| compound | functional | remark | tensile modulus [GPa] |
|---|---|---|---|
| amorphous Te₀.₈₅Hf₀.₀₈Ti₀.₀₇O₂ | ML-r²SCAN+rVV10 | a learned potential made the glass | 50.7 |
| amorphous AlSiOxNy (Al:Si = 83:17, O:N = 59:41) | ML-r²SCAN+rVV10 | a learned potential made the glass | 190 |
| amorphous Ta₀.₆₅Hf₀.₃₁Zr₀.₀₄O₂.₃₂₅ | ML-r²SCAN+rVV10 | a learned potential made the glass | 107 |
| amorphous Au₇Cu₄₄Se₁₄Zr₃₅ | ML-r2SCAN | a learned potential made the glass; the modulus is about 15% above a fully relaxed glass's | 84 |
| amorphous Sn59Ge24Pt17 oxide | ML-r²SCAN+rVV10 | a learned potential made the glass | 102 |
| amorphous B₄₂Fe₅₀Ni₈ | ML-r2SCAN | a learned potential made the glass; the modulus is about 15% above a fully relaxed glass's | 222 |
| amorphous Zr55Si37La8 oxynitride with 25% N | ML-r²SCAN+rVV10 | a learned potential made the glass | 121 |
| amorphous Co71B16Fe13 | ML-r2SCAN | a learned potential made the glass; the modulus is about 15% above a fully relaxed glass's | 171 |